Formula; Symmetry; Functional; Estimated E_gap [eV]
C2 Ga1 Ta4 Te1; No. 187; ML-DFT-r2SCAN; 0.00